Q: What does ML-r²SCAN give for Pd3Ti2ScZr12Hf2 [C222, orthorhombic]?
A: The predicted band-gap energy is 0.00 eV.

Q: What does ML-BEEF-vdW, on RPBE's structures give for the (001) surface of Mo-Pd compound Mo5Pd3 [I4/mcm, tetragonal]?
A: The ΔE_ads of O* (DFT, BEEF-vdW) is -0.58 eV.

Q: What does ML-r²SCAN give for Hf5TlB8Bi [R3m, rhombohedral]?
A: The K_0 is 124 GPa.

Q: What does ML-HSE06 on a learned potential's paths give for Mg migration by the vacancy mechanism in MgSi4C4O [P3m1] (charge: 3, path: the easiest)?
A: The migration barrier is 1.61 eV.

Task: estimate the ML-GW (G0W0 from r2SCAN) result for HgAg2GeS4 [I-4, tetragonal].
Answer: predicted band-gap energy 1.33 eV

Q: What does ML-r2SCAN with HSE06's shift give for a-Ge19.1Ta5.1Hf3.8Nb3.8O68.2 (remark: a learned potential made the glass; this method failed a lab check)?
A: The predicted E_Tauc is 4.81 eV.

Q: What does ML-r²SCAN give for the crystalline MoTi–a-SiO2 interface (remark: a learned potential made the glass)?
A: The unrelaxed work of separation is 2.87 J m-2.

Q: What does ML-r²SCAN give for the largely disordered Ti3Al–a-ZrO2 interface (remark: a learned potential made the glass)?
A: The unrelaxed work of separation is 4.45 J m-2.

Task: estimate the ML-r2SCAN with HSE06's shift result for a-Sn22.1In7.1Ga6.4O64.4 (remark: a learned potential made the glass; this method failed a lab check).
Answer: predicted E_Tauc 2.27 eV

Task: estimate the ML-r²SCAN result for Sr7Y2Sn2O4 (strontium yttrium tin oxide) [P4/mmm, tetragonal].
Answer: predicted band-gap energy 0.00 eV

Q: What does ML-r2SCAN+rVV10 give for Fm-3m SrCl2(111) on I4/mmm Ca4As2O(001) (remark: this method failed a lab check)?
A: The work of separation is 0.43 J m-2.

Task: estimate the ML model of a dielectric-dependent hybrid with spin–orbit coupling result for the LaYO3/SrZrxHf1−xO3 (x = 0.25) heterojunction, pseudomorphic on YAl0.25Lu0.75O3(001) (remark: this method failed a lab check).
Answer: barrier height for holes going from LaYO3 to SrZr0.25Hf0.75O3 0.50 eV

Task: estimate the ML-r²SCAN result for Ta4Zn2B6Rh3 [C2/m, monoclinic].
Answer: formation energy -0.61 eV atom⁻¹

Task: estimate the ML-r2SCAN+rVV10 result for InCrNbO7 (indium chromium niobium oxide) [P-1, triclinic].
Answer: hole effective mass 8.6 m_0

Q: What does ML-r2SCAN+rVV10 give for Tl2LiSbSe4 [I-4, tetragonal] (remark: without LO-TO splitting)?
A: The ω_max(Γ) is 329 cm^-1.

Task: estimate the ML-r2SCAN+rVV10 with HSE06 band edges result for the Ba2HfS4 (110)/SiSe2 (010) heterointerface.
Answer: barrier height for holes going from Ba2HfS4 to SiSe2 0.30 eV